Rough figures, taken from calculations and perturbed at random

## 4H-SiC [P63mc], interstitial C next to interstitial C
approximate HSE06 results
transition level above valence band (+1/0): 0.6 eV

## α-Al2O3, complex of a C_Al substitution and a F atom occupying an O site
approximate HSE06 results
remark: C_Al–F_O can rearrange into a lower defect
binding energy (Fermi level at the valence band's top): -0.09 eV

## monoclinic HfO2, single In atom replacing Hf immediately neighbouring La at a site normally held by Hf
approximate HSE06 results
remark: the host may rearrange around In_Hf–La_Hf(+2); the host may rearrange around In_Hf(+1); the host may rearrange around La_Hf(+1)
binding energy (positive if they attract) (In_Hf(+1) + La_Hf(+1) → In_Hf–La_Hf(+2)): 0.86 eV

## β-Ga2O3 [C2/m], Fe on Ga's site next to Si on Ga's site
approximate HSE06 results
charge-neutral pair binding energy: 0.75 eV

## α-quartz SiO2, one C atom in place of a host O atom paired with a single O vacancy at nearest-neighbour distance
approximate HSE06 results
remark: C_O–v_O(0) has rearranged away from the named sites
binding energy for all-neutral constituents: 0.53 eV